Machine-learning estimates, not calculations

| Compound | Symmetry | Case | Theory | Remark | Result |
|---|---|---|---|---|---|
| m-zirconia | - | germanium dopant on a zirconium site complexed with a tungsten dopant on a zirconium site | ML-estimated HSE06 | - | binding energy (Ge(Zr)′′ + W(Zr)′ ⇌ (Ge(Zr)-W(Zr))′′′, > 0 is attractive) -0.25 eV |
| monoclinic hafnium oxide | - | cadmium dopant on a hafnium site complexed with a scandium dopant on a hafnium site | ML-estimated HSE06 | shallow levels aren't counted | charge-state transition level (3−/−) referenced to the VBM 1.5 eV |
| beta-Ga2O3 | C2/m | C on O's site next to interstitial vanadium (V, which isn't a vacancy) | ML-estimated HSE06 | shallow levels aren't counted | charge-state transition level (+/2+) referenced to the VBM 2.12 eV |
| BN | F-43m | As on B's site next to Cl on N's site | ML-estimated HSE06 | - | binding energy (As(B)× + Cl(N)•• ⇌ (As(B)-Cl(N))••, > 0 is attractive) 0.6 eV |
| silicon carbide | No. 216 | tin diffusing interstitially, 3C, q=0 | ML-estimated HSE06 | - | migration barrier 2.24 eV |
| wurtzite AlN | P63mc | vacancy of Al next to interstitial N | surrogate HSE06 | - | binding energy (neutral defects, > 0 is attractive) 4.38 eV |
| bixbyite In2O3 | Ia-3 | Ca on In's site next to Sc on In's site | ML-estimated HSE06 | shallow levels aren't counted | charge-state transition level (0/+) referenced to the VBM 0.48 eV |
| zinc oxide | No. 186 | chromium diffusing interstitially, wurtzite, q=+1 | estimated r2SCAN | - | migration barrier 0.64 eV |
| sapphire (alumina) | - | missing aluminum atom complexed with interstitial oxygen | estimated HSE06 | shallow levels aren't counted | charge-state transition level (+/2+) under the CBM 7.4 eV |
| titanium dioxide | No. 141 | nickel diffusing interstitially, anatase, q=+4 | ML-estimated r2SCAN | - | migration barrier 1.04 eV |
| rutile tin dioxide | No. 136 | lithium dopant on a tin site complexed with potassium in an interstitial position | ML-estimated HSE06 | shallow levels aren't counted | charge-state transition level (0/+) under the CBM 2.33 eV |
| WSe2 | P63/mmc | vanadium migration by the interstitial mechanism, bulk 2H, charge 0 | surrogate HSE06 | - | migration barrier 1.43 eV |
| zinc-blende Si0.5Ge0.5 | No. 216 | indium dopant on a germanium site complexed with a tin dopant on a germanium site, ordered mixed crystal | ML-HSE06 | - | binding energy (In(Ge)′ + Sn(Ge)× ⇌ (In(Ge)-Sn(Ge))′, > 0 is attractive) -0.02 eV |
| diamond cubic Si | Fd-3m | In on Si's site next to interstitial N | surrogate HSE06 | - | binding energy (In(Si)′ + N(i)• ⇌ (In(Si)-N(i))×, > 0 is attractive) 1.09 eV |
| HfZrO4 | Pc | Ge on Hf's site next to a vacancy of Zr, an ordered alloy | ML-HSE06 | - | binding energy (Ge(Hf)× + v(Zr)× ⇌ (Ge(Hf)-v(Zr))×, > 0 is attractive) 0.6 eV |
| tin monoxide | No. 129 | chromium diffusing interstitially, tetragonal, q=0 | surrogate HSE06 | - | migration barrier 0.91 eV |
| rutile germanium dioxide | No. 136 | nitrogen dopant on an oxygen site complexed with manganese in an interstitial position | surrogate HSE06 | - | binding energy (N(O)× + Mn(i)•••• ⇌ (N(O)-Mn(i))••••, > 0 is attractive) 0.82 eV |
| β-silicon nitride | - | hafnium dopant on a silicon site complexed with vanadium in an interstitial position | ML-predicted HSE06 | - | binding energy (Fermi energy at mid-gap, > 0 is attractive) 0.54 eV |
| ZB gallium arsenide | - | tantalum dopant on a gallium site complexed with cobalt in an interstitial position | estimated HSE06 | - | binding energy (neutral defects, > 0 is attractive) 0.3 eV |
| wurtzite beryllium oxide | - | scandium dopant on a beryllium site complexed with hydrogen in an interstitial position | ML-HSE06 | - | binding energy (Sc(Be)′ + H(i)′ ⇌ (Sc(Be)-H(i))′′, > 0 is attractive) 0.51 eV |
| hexagonal gallium nitride | - | beryllium in an interstitial position complexed with interstitial gallium | ML-HSE06 | shallow levels aren't counted | charge-state transition level (2+/3+) referenced to the VBM 2.51 eV |
| 2H-WS2 | P63/mmc | Ge on W's site next to Mn on W's site | estimated HSE06 | shallow levels aren't counted | charge-state transition level (−/0) referenced to the VBM 0.26 eV |
| IGZO | No. 10 | nitrogen dopant on an oxygen site complexed with a strontium dopant on a gallium site, ordered mixed crystal | ML-estimated HSE06 | - | binding energy (N(O)× + Sr(Ga)′ ⇌ (N(O)-Sr(Ga))′, > 0 is attractive) -0.24 eV |